Surrogate-model predictions

With ML-estimated r2SCAN+rVV10, we obtain for TiSi2 (010) [Fddd] covered by NaCl-type ThSe (100) an ideal work of separation of 1.79 J/m².
With ML-estimated r2SCAN+rVV10, we obtain for delafossite PtCoO2 (01-12) covered by tetragonal HfH2 (101) an ideal work of separation of 2.98 J/m².
Calculations on Fm-3m Li2Te(111) on P-3m1 La2O3(01-11) with ML-estimated r2SCAN+rVV10 yield an ideal work of separation of 0.68 J/m².
With ML-estimated r2SCAN+rVV10, we obtain for rhombohedral RbNdSe2 (10-14) covered by tetragonal BaTiO3 (100) an ideal work of separation of 0.89 J/m².
Calculations on h-YInO3 (10-10) covered by cubic TiW (100) [bcc (100)] with ML-estimated r2SCAN+rVV10 (remark: this method failed a lab check: work of separation) yield an ideal work of separation of 2.87 J/m².
With ML-estimated r2SCAN+rVV10, we obtain for Ca (111) on an YB6 (111) substrate (remark: this method has passed no lab check, and failed one on pairs that react) an ideal work of separation of 1.7 J/m².
Calculations on rhombohedral CaPdF6 (01-12) covered by rhombohedral MgTiO3 (0001) with ML-estimated r2SCAN+rVV10 yield an ideal work of separation of 0.77 J/m².
With ML-estimated r2SCAN+rVV10, we obtain for cubic BP (110) covered by cubic PbSe (100) an ideal work of separation of 0.53 J/m².
Calculations on Fm-3m ZrO2(110) on Fm-3m Cs2TeCl6(110) with ML-estimated r2SCAN+rVV10 yield an ideal work of separation of 0.4 J/m².
With ML-estimated r2SCAN+rVV10, we obtain for P3221 SiO2(10-11) on Pnma SrZrO3(001) an ideal work of separation of 2.38 J/m².
Calculations on cubic NaCl (100) covered by cubic CoAl2O4 (100) with ML-estimated r2SCAN+rVV10 yield an ideal work of separation of 0.82 J/m².
Calculations on Cmce KO(010) on I4/mmm Ca4As2O(001) with ML-estimated r2SCAN+rVV10 yield an ideal work of separation of 1.03 J/m².